Surrogate-model predictions for possibly hypothetical materials (not calculations).

When the Np–Y antisite pair in Li2YNpO6 (R-3) (charge: 0) is calculated with ML-r²SCAN+U, the energy to exchange two nearby atoms is 1.61 eV. We ran ML-r²SCAN on Ga and Li on each other's sites in LiEr3Ga2 (Cmmm) (charge: 0) and found that its energy to exchange two nearby atoms is 0.45 eV.